Surrogate-model predictions

{"compound": "alpha-Al2O3", "space_group": "R-3c", "system": "Be substituting for Al paired with a single Hf atom replacing Al at nearest-neighbour distance", "method": "estimated HSE06", "binding energy of the 0 complex [eV]": 0.83}
{"compound": "monoclinic ZrO2", "space_group": "P21/c", "system": "Te on the O sublattice in the first coordination shell of H at an interstitial site", "method": "ML-HSE06", "pair binding energy for a Fermi level at mid-gap [eV]": 0.43}
{"compound": "SiGe, ordered as zinc blende (the real alloy is random)", "system": "nearest-neighbor pair of a Fe interstitial and a missing Si atom", "method": "estimated HSE06", "binding energy of the neutral pair [eV]": 1.5}
{"compound": "c-Si", "system": "Se_Si-Cr_i complex", "method": "ML-predicted HSE06", "energy lowering upon pairing, Se_Si(0) + Cr_i(0) → Se_Si–Cr_i(0) [eV]": 0.98}